formula, symmetry, method, remark, result
Nd2P, P63/m, ML-vdW-DF-cx, 4f levels left out, estimated E_g 0.0 eV
BiFHfO3, P-1, ML-r2SCAN+rVV10, -, shear modulus μ 44 GPa
CaCr4Rh2Si6, Cmmm, ML-r2SCAN, -, bulk modulus K 138 GPa
Mn3O8Ru, R-3m, ML-HSE06, -, estimated E_g 1.5 eV
"interface of HgxMg1−xTe (x = 0.625) with ZnxCd1−xTe (x = 0.375), coherently strained to (001)-oriented AlSb", -, ML-HSE06+SOC, this method failed a lab check, valence band offset of Hg0.625Mg0.375Te with respect to Zn0.375Cd0.625Te 0.1 eV
Ca3Mg9S6Se4Te2, C2/m, ML-r2SCAN+rVV10, -, bulk modulus K 65 GPa
Cu2Ni3O9Ru, P-3m1, ML-r2SCAN, -, bulk modulus K 197 GPa
amorphous Hf67Sb33 oxynitride with 50% N, -, ML-r2SCAN with HSE06's shift, a learned potential made the glass; this method failed a lab check, estimated Tauc bandgap E_g 2.8 eV
Ta(110) on La-ended La2SiO5(010) (X1 oxyorthosilicate structure), -, ML-r2SCAN+rVV10, this method failed a lab check, separation work 1.5 J m⁻²
Al2As4Ba3, Pnma, ML-HSEsol, -, static dielectric constant ε_0 18
CaGaPd2, R-3m, ML-r2SCAN, -, ω_p 6.0 eV
K2SrPuO4, R-3, ML-r2SCAN, -, effective mass of holes 14 m_e
KLiO6V2, C2/c, ML-r2SCAN, -, effective mass of holes 9 m_e
Cmcm ZrSi2(010) on P4/nmm Bi2OS2(001), -, ML-r2SCAN+rVV10 with HSE06 band edges, this method failed a lab check, n-type Schottky barrier -0.5 eV
Hf2VPtN, P4/mmm, ML-r2SCAN, -, ω_p 3.2 eV
Cd2MgNi2Se6Zn (11-1) surface, C2, ML-r2SCAN, -, ionization potential (IP) 5.7 eV